{"compound": "YPoF", "space_group": "P63/mmc", "method": "ML-HSE06", "electronic polarizability α_e [Å³ per formula unit]": 12}